Formula; Space group; System; Theory; Remark; Result
ZnRhLa2; Fm-3m, no. 225; -; ML-DFT (r2SCAN); -; plasma frequency 4.65 eV
BeGeP2; I-42d; Be and Ge on each other's sites, charge: 0; ML-DFT (r2SCAN); -; energy to exchange two nearby atoms 0.93 eV
AgFe2B6(021) surface; Cmcm, no. 63; -; ML-DFT (r2SCAN); -; surface energy 1.72 J/m2
1L TiS3 in contact with Ti2CCl2; -; -; ML-r2SCAN+rVV10 with HSE06 band edges; this method failed a lab check; electron barrier 0.33 eV
AgCa2SbSe4; P2/m, no. 10; -; ML-r2SCAN and r2SCAN+rVV10; -; static dielectric constant 63.2
CaBiUO2; I4mm; -; ML-DFT (r2SCAN); -; bulk modulus 71 GPa
LiAu5Si; P4/mmm; -; ML-DFT (r2SCAN); -; shear modulus 26.7 GPa
amorphous Ga24Ge21O55; -; -; ML-r2SCAN+rVV10; a learned potential made the glass; Young's modulus 88 GPa